Neural-network predictions for known or invented materials (not simulated directly):

ML-r2SCAN+rVV10 run on amorphous Sn86Zn11Hf3 oxide (remark: a learned potential made the glass) finished: Young's modulus E = 127 GPa
ML-HSE06 + spin-orbit coupling run on Ge–Zn₀.₈₇₅Cd₀.₁₂₅Se₀.₉₃₇₅Te₀.₀₆₂₅ heterointerface (substrate: GaAs(001)) (remark: this method failed a lab check) finished: VBO (Ge relative to Zn₀.₈₇₅Cd₀.₁₂₅Se₀.₉₃₇₅Te₀.₀₆₂₅) = 1.3 eV
ML-r2SCAN+rVV10 run on Cr₄SeS₅ (space group C2) (remark: without LO-TO splitting) finished: highest-frequency Γ mode without LO–TO splitting = 367 cm^-1
ML-r2SCAN+rVV10 run on Bi₄Te₃P₄S₉ (space group P1̄) finished: conduction-band effective mass = 0.7 m_e
ML-r2SCAN run on ZrGe/O-terminated diamond (111) stack finished: interface energy E_int = -5.4 J m⁻²
ML-r2SCAN run on GeTiO4 (space group I41/a) finished: shear elastic modulus = 85 GPa
ML-HSE06 run on WGeTeO₈ (space group P1̄) finished: estimated energy gap = 3.7 eV
ML-r2SCAN+rVV10 run on hexagonal YB₂ (112̄0)/β-Mo₂N (101) interface (remark: this method failed a lab check) finished: work of separation per unit area = 4.4 J m⁻²